Machine-learning estimates, not calculations

| Compound | Space group | System | Method | Result |
|---|---|---|---|---|
| zinc-blende GaSb | F-43m | N_Sb-Se_Sb pair | ML-HSE06 | binding energy associated with N_Sb(0) + Se_Sb(+1) + 2 e⁻ → N_Sb–Se_Sb(-1) 0.12 eV |
| 4H-SiC | P63mc | interstitial Cl atom immediately neighbouring a single O interstitial | ML-predicted HSE06 | neutral binding energy 1.21 eV |
| polar orthorhombic HfO2 | - | S_O-Co_i pair | surrogate HSE06 | reaction energy gain for S_O(0) + Co_i(-1) → S_O–Co_i(-1) 0.63 eV |
| Hf0.5Zr0.5O2 in hafnia's polar orthorhombic form, with Hf and Zr in alternate (001) planes | - | Mn_Hf-V_O complex | ML-HSE06 | binding energy of the neutral pair 4.3 eV |
| zinc-blende InP | F-43m | nearest-neighbor pair of a Cu atom at an interstitial site and Cl replacing a P atom | surrogate HSE06 | binding energy (positive if they attract) (Cl_P(0) + Cu_i(+1) → Cl_P–Cu_i(+1)) 0.29 eV |
| antiferrodistortive SrTiO3 | - | Ga on Sr's site next to Zr on Ti's site | surrogate HSE06 | binding energy at E_F = the host's own trapped hole's level 0.01 eV |
| sapphire (Al2O3) | - | nearest-neighbor pair of interstitial F and La on the Al site | ML-estimated HSE06 | energy released by the reaction La_Al(+1) + F_i(+1) → La_Al–F_i(+2) 0.76 eV |
| anatase (TiO2) | - | nearest-neighbor pair of a Li atom at an interstitial site and Cl replacing an O atom | ML-predicted HSE06 | pair binding energy (Cl_O(+7) + Li_i(+1) → Cl_O–Li_i(+8)) -0.46 eV |
| CuAu-type InGaAs2 | - | extra Li atom between lattice sites as a nearest neighbour of F at a site normally held by As, an ordered alloy | surrogate HSE06 | charge-neutral pair binding energy 0.47 eV |
| zinc-blende ZnS | - | Ge substituting for Zn next to Te substituting for S | ML-predicted HSE06 | binding energy for Ge_Zn(0) + Te_S(0) → Ge_Zn–Te_S(0) 0.42 eV |
| molybdenite (MoS2) | P63/mmc | Ga in place of one Mo atom next to a Ga atom occupying a Mo site | estimated HSE06 | reaction energy gain for Ga_Mo(-2) + Ga_Mo(-2) → Ga_Mo–Ga_Mo(-4) -1.09 eV |
| α-quartz SiO2 | - | complex of a P atom occupying a Si site and a Be atom at an interstitial site | ML-estimated HSE06 | binding energy with pair and constituents neutral 1.47 eV |
| silicon | - | nearest-neighbour configuration of Ni at an interstitial site and interstitial Cl | surrogate HSE06 | binding energy with pair and constituents neutral 0.32 eV |
| bulk hexagonal BN | - | interstitial Be next to interstitial Fe | ML-estimated HSE06 | binding energy (positive if they attract) (Be_i(+2) + Fe_i(+1) → Be_i–Fe_i(+3)) -1.67 eV |
| wurtzite GaN | P63mc | complex of a C atom occupying a Ga site and Ti replacing a Ga atom | ML-HSE06 | complex binding energy with E_F at the conduction band's bottom 0.64 eV |
| bulk 2H-WSe2 | - | one Mn atom in an interstitial position as a nearest neighbour of substitutional F on the Se site | surrogate HSE06 | energy gain upon F_Se(0) + Mn_i(0) → F_Se–Mn_i(0) 1.25 eV |